crystal, method, remark, φ_Bn [eV]
Pt(111)/MgMoN2(10-14) Schottky contact, ML-r2SCAN+rVV10 with HSE06 band edges, this method failed a lab check, 1.29
monoclinic MoTe2(001)/GaPO4(0001) Schottky contact, ML-r2SCAN+rVV10 with HSE06 band edges, this method failed a lab check, 3.14
"Pbcn Mo2C(010) on C2/c Li3TaO4(001), fit 2", ML-r2SCAN+rVV10 with HSE06 band edges, this method failed a lab check, 1.99
Cu3Al(021)/SiO2(101) (I-42d) Schottky contact, ML-r2SCAN+rVV10 with HSE06 band edges, this method failed a lab check, 3.12
MoSi2(110)/Ba3GeO(010) Schottky contact, ML-r2SCAN+rVV10 with HSE06 band edges, this method failed a lab check, 0.67
P6/mmm TiB2(10-11) on R-3m SrCN2(01-12), ML-r2SCAN+rVV10 with HSE06 band edges, this method failed a lab check, 1.67
CaAg(010)/cubic CuI(110) Schottky contact, ML-r2SCAN+rVV10 with HSE06 band edges, this method failed a lab check, 1.07
"YAg(111)/triclinic HfZrO4(001) [baddeleyite (001)] Schottky contact, fit 2", ML-r2SCAN+rVV10 with HSE06 band edges, this method failed a lab check, 0.74
CrSb(0001)/BaMg2Bi2(0001) Schottky contact, ML-r2SCAN+rVV10 with HSE06 band edges, this method failed a lab check, 0.33
Pt6Si5(001)/Ba3As2O8(0001) Schottky contact, ML-r2SCAN+rVV10 with HSE06 band edges, this method failed a lab check, 1.61
SrSn2As2(0001)/AlGaN2(100) [wurtzite (11-20)] Schottky contact, ML-r2SCAN+rVV10 with HSE06 band edges, this method failed a lab check, 1.95
Pmmn Ag3Sn(001) on P-4m2 AlInP2(100) [zincblende (110)], ML-r2SCAN+rVV10 with HSE06 band edges, this method failed a lab check, 1.17
"RuAl(110)/AlGaN2(010) [wurtzite (10-10)] Schottky contact, fit 4", ML-r2SCAN+rVV10 with HSE06 band edges, this method failed a lab check, 2.18
HfN(100)/SrGd2O4(001) Schottky contact, ML-r2SCAN+rVV10 with HSE06 band edges, this method failed a lab check; 4f levels left out, 0.62
"PtSi(101)/Li2AgSb(110) Schottky contact, fit 2", ML-r2SCAN+rVV10 with HSE06 band edges, this method failed a lab check, 0.91
NbSe2(0001)/Bi2Te3(0001) Schottky contact, ML-r2SCAN+rVV10 with HSE06 band edges, this method failed a lab check, 0.10
ZrS(001)/MgTiO3(0001) Schottky contact, ML-r2SCAN+rVV10 with HSE06 band edges, this method failed a lab check, 1.36
IrGe(001)/HfSiO4(110) Schottky contact, ML-r2SCAN+rVV10 with HSE06 band edges, this method failed a lab check, 2.47
LaCd(110)/Ba2BiAsO6(11-20) (R-3) Schottky contact, ML-r2SCAN+rVV10 with HSE06 band edges, this method failed a lab check, 0.45
YCu5(10-10)/SrWO4(101) Schottky contact, ML-r2SCAN+rVV10 with HSE06 band edges, this method failed a lab check, 0.71
tetragonal YSi2(101)/CaWO4(101) Schottky contact, ML-r2SCAN+rVV10 with HSE06 band edges, this method failed a lab check, 0.90
TaN(11-20) (P-6m2)/CaTe(100) Schottky contact, ML-r2SCAN+rVV10 with HSE06 band edges, this method failed a lab check, 0.77
P63/mmc Hf(10-11) on Fm-3m NaF(100), ML-r2SCAN+rVV10 with HSE06 band edges, this method failed a lab check, 1.59
MoSi2(110)/BaTe(100) Schottky contact, ML-r2SCAN+rVV10 with HSE06 band edges, this method failed a lab check, 0.54